{"formula": "Ga4SnSc", "sg": "Pnma", "xc": "ML-r²SCAN", "formation energy [eV per atom]": -0.23}
{"formula": "tetragonal RhY₆N₄", "sg": "I4/mmm", "case": "(112) face", "xc": "ML-r²SCAN", "WF [eV]": 2.50}
{"formula": "tetragonal Pt₈BiInAl", "sg": "I4mm", "xc": "ML-r²SCAN", "formation energy [eV per atom]": -0.43}
{"formula": "orthorhombic W₇N₈", "sg": "Cmmm", "xc": "ML-PBEsol", "formation energy [eV per atom]": -0.45}
{"formula": "BaSi contact to F-terminated diamond(111)", "xc": "ML-r²SCAN", "interfacial energy [J/m²]": -5.56}
{"formula": "Ge₁₉Sb₃₉Te₁₀Se₃₂ glass", "xc": "ML-r2SCAN+D3", "remark": "a learned potential made the glass", "formation energy per atom [eV per atom]": -0.05}
{"formula": "BaBeSiSe4", "sg": "Ama2", "case": "(100) surface", "xc": "ML-r2SCAN+rVV10", "E_vac − E_VBM [eV]": 5.31}
{"formula": "hexagonal Pd₁₈Al₃Ta₁₀Mg₅", "sg": "P-6c2", "xc": "ML-r²SCAN", "estimated energy gap [eV]": 0.00}
{"formula": "crystalline ScZrN2 on amorphous SiO2", "xc": "ML-r²SCAN", "remark": "a learned potential made the glass; this method failed a lab check", "metal gate effective work function [eV]": 3.18}
{"formula": "Sr₀.₃₅La₀.₃₅Si₀.₂₁Ti₀.₀₉O₀.₈₃₂N₀.₄₂₉ glass", "xc": "ML-r²SCAN", "remark": "a learned potential made the glass", "formation energy per atom [eV per atom]": -2.56}
{"formula": "Ta₃Sn contact to GaAs(001)", "xc": "ML-r²SCAN", "interfacial energy [J/m²]": 0.73}
{"formula": "orthorhombic InZn₃La", "sg": "Pmmm", "case": "(016) face", "xc": "ML-r²SCAN", "surface formation energy [J/m²]": 1.04}